Machine-learning estimates, not calculations

film of cubic GaP(110) on bixbyite-type Pr2O3(110) by estimated r2SCAN+rVV10 => work of separation 1.53 J/m²
I41/amd Zr9S2(001) on Fm-3m PaN(100) by estimated r2SCAN+rVV10 => work of separation 2.46 J/m²
Fm-3m ZrB12(110) on Pm-3m NdZn(110) by estimated r2SCAN+rVV10 => work of separation 3.4 J/m²
film of orthorhombic Ag2SO4(011) on tetragonal CuInSe2(110) by estimated r2SCAN+rVV10 => work of separation 0.84 J/m²
film of tetragonal TaMoN(001) on hexagonal CdS(10-10) by estimated r2SCAN+rVV10 (remark: this method failed a lab check: work of separation) => work of separation 0.89 J/m²
film of monoclinic TaTe2(20-1) on monoclinic Nb2Se(001) by estimated r2SCAN+rVV10 => work of separation 0.75 J/m²
Fm-3m TaN(100) on Fm-3m RbBr(100) by estimated r2SCAN+rVV10 (remark: this method failed a lab check: work of separation) => work of separation 0.36 J/m²
film of monoclinic TiO(20-1) on cubic LaPb3(110) by estimated r2SCAN+rVV10 => work of separation 1.34 J/m²
film of rutile-type IrO2(110) on tetragonal TiAl(110) by estimated r2SCAN+rVV10 => work of separation 4.72 J/m²
film of cubic LaZn(100) on MgCu2-type HfMo2(100) by estimated r2SCAN+rVV10 => work of separation 3.53 J/m²
film of NaCl-type GdSb(100) on orthorhombic Cs2P3(111) by estimated r2SCAN+rVV10 (remark: this method failed a lab check: work of separation) => work of separation 0.57 J/m²
film of orthorhombic Y3Ge5(001) on orthorhombic YGe(010) by estimated r2SCAN+rVV10 => work of separation 1.81 J/m²
Pm-3m VTc(111) on Pm-3m TmIn3(111) by estimated r2SCAN+rVV10 => work of separation 3.17 J/m²
film of rutile-type IrO2(110) on inverse perovskite Ti3AlN(100) by estimated r2SCAN+rVV10 => work of separation 4.68 J/m²
film of cubic PrB6(111) on rhombohedral Ti8C5(0001) by estimated r2SCAN+rVV10 => work of separation 3.95 J/m²
film of trigonal MgBe2N2(0001) on 2H delafossite AgAlO2(11-20) by estimated r2SCAN+rVV10 => work of separation 1.25 J/m²
film of body-centered cubic V(110) on hexagonal MoC(10-10) by estimated r2SCAN+rVV10 => work of separation 7.03 J/m²
film of trigonal PtSe2(0001) on rhombohedral RbLaSe2(11-20) by estimated r2SCAN+rVV10 (remark: this method failed a lab check: work of separation) => work of separation 0.42 J/m²
film of delafossite PtCoO2(0001) on cubic TiN(100) by estimated r2SCAN+rVV10 => work of separation 3.79 J/m²
film of orthorhombic FeAl6(111) on rhombohedral Sr2NI(0001) by estimated r2SCAN+rVV10 (remark: this method failed a lab check: work of separation) => work of separation 0.23 J/m²
film of orthorhombic Sr3GeO(100) on cubic Ca3SnO(110) by estimated r2SCAN+rVV10 => work of separation 1.78 J/m²
film of cubic ZrIr3(111) on hexagonal YB2(10-11) by estimated r2SCAN+rVV10 => work of separation 3.9 J/m²
film of TiSi2(021) [Cmcm] on wurtzite-derived Zn2PN3(100) by estimated r2SCAN+rVV10 (remark: this method failed a lab check: work of separation) => work of separation 1.4 J/m²
R-3m Ti5Al2C3(0001) on C2/m MnPS3(001) by estimated r2SCAN+rVV10 (remark: this method failed a lab check: work of separation) => work of separation 3.37 J/m²